Machine-learning estimates, not calculations

compound  symmetry  system  functional  remark  result
θ-Al2O3  -  complex of a Cd_Al substitution and a S_O substitution  ML-predicted HSE06  shallow levels aren't counted  thermodynamic 0/-1 level above the valence band 2.1 eV
monoclinic HfO2  P21/c  one Na atom in an interstitial position immediately neighbouring substitutional Nb on the Hf site  surrogate HSE06  shallow levels aren't counted  +2/+1 thermodynamic level (from VBM) 3.49 eV
cubic diamond (C)  -  Ti on C's site next to interstitial Cu  surrogate HSE06  shallow levels aren't counted  +1/0 thermodynamic level (from VBM) 3.07 eV
InGaZnO4  P2/m  lanthanum replacing a gallium atom next to a tantalum atom occupying a zinc site, an ordered alloy  ML-estimated HSE06  shallow levels aren't counted  energy of the +3/+2 transition above the valence band top 2.44 eV
beta-Si3N4  -  Sn on Si's site next to Sn on Si's site  ML-estimated HSE06  shallow levels aren't counted  location of ε(-2/-4) above the valence band edge 4.98 eV
baddeleyite (ZrO2)  -  Hf_Zr-Na_Zr pair  ML-HSE06  shallow levels aren't counted  -1/-3 level, VBM-referenced 1.63 eV
c-In2O3  -  Br on the O sublattice with the P_O substitutional defect as its nearest neighbour  ML-predicted HSE06  shallow levels aren't counted  transition level above valence band (+2/0) 1.85 eV
BN  F-43m  Hf on B's site next to interstitial Ni  estimated HSE06  shallow levels aren't counted  0/-1 charge-state transition energy above the VBM 4.49 eV
HfZrO4  Pc  Ag on Zr's site next to Ti on Zr's site, an ordered alloy  ML-HSE06  shallow levels aren't counted  0/-1 thermodynamic level (from VBM) 0.85 eV
2H-WSe2  -  interstitial Co next to interstitial N  ML-HSE06  shallow levels aren't counted  ε(+2/+1) referenced to the valence band edge 0.21 eV
4H-SiC  -  nearest-neighbor pair of F in place of one C atom and Cl in place of one C atom  ML-HSE06  shallow levels aren't counted  E(0/-1) − E_VBM 2.91 eV
zinc-blende GaAs  -  S_As-Na_i pair  estimated HSE06  shallow levels aren't counted  ε(+2/0) − E_V 1.12 eV
bulk 2H-WS2  -  Cu_i-Fe_i complex  surrogate HSE06  shallow levels aren't counted  energy of the +2/+1 transition above the valence band top 0.54 eV
CuAu-I ordered InGaAs2  P-4m2  S on As's site next to Ti on In's site, an ordered alloy  ML-estimated HSE06  shallow levels aren't counted  ε(+2/0) − E_V 0.52 eV
antiferrodistortive SrTiO3  -  one C atom in place of a host O atom as a nearest neighbour of a single Nb atom replacing Sr  ML-predicted HSE06  shallow levels aren't counted  +6/+5 level relative to the VBM 2.36 eV
diamond cubic Si  Fd-3m  Ag on Si's site next to interstitial Cu  estimated HSE06  shallow levels aren't counted  transition level above valence band (+1/0) 0.41 eV
α-quartz SiO2  P3221  nearest-neighbour pair of Fe at an interstitial site and a single K interstitial  surrogate HSE06  shallow levels aren't counted  location of ε(+1/-1) above the valence band edge 6.31 eV
w-AlN  -  1NN complex of the La_Al substitutional defect with the Cl_N substitutional defect  ML-estimated HSE06  shallow levels aren't counted  ε(+1/0) referenced to the valence band edge 4.73 eV
anatase TiO2  I41/amd  C on the O site paired with substitutional Cu on the Ti sublattice  ML-predicted HSE06  shallow levels aren't counted  transition level above valence band (-1/-2) 3.61 eV
α-quartz GeO2  -  1NN complex of one Al atom in place of a host Ge atom with the Cl-on-O substitution  ML-HSE06  shallow levels aren't counted  +2/+1 level relative to the VBM 0.09 eV
rhombohedral LaAlO3  R-3c  Sn on La's site next to interstitial Ni  ML-HSE06  shallow levels aren't counted  +1/-1 thermodynamic level (from VBM) 3.87 eV